Within ML-r2SCAN+rVV10 with HSE06 band edges, MoP(0001) [P-6m2] on Li₃TaO₄(001) [C2/c] (remark: this method failed a lab check) is found to have a barrier height ΦBn of 1.88 eV.
Within ML-DFT-r2SCAN, AlGaSb₂(110) contacted by CoSi₂ is found to have an areal energy density of the interface of 1.27 J m⁻².
Within ML-DFT-r2SCAN, Rh₁₅Ir₂Co₃Zn₂₁Mn₂ (P3m1, #156) is found to have a free-carrier plasma frequency of 3.91 eV.
Within ML-DFT-r2SCAN, TiSrGe (001) (P4/nmm, #129) is found to have a surface energy σ of 0.30 J m⁻².